Learned estimates of DFT results for materials that may not exist (not first-principles results).

Crystal	Space group	Theory	Interband ε_2 averaged over 800–2500 nm
Zr6ScBi2	P-62m	ML-r²SCAN	41